Predictions of a model fitted to DFT for known or invented materials (not simulated directly).

[ML-r²SCAN+rVV10 on a learned potential's paths] Sc2Te3 (space group R-3m), diffusion of interstitial Te, path: the easiest: diffusion energy barrier = 0.48 eV
[ML-r²SCAN+rVV10] KBeBr3 (space group C2/m): mh* = 2.80 m₀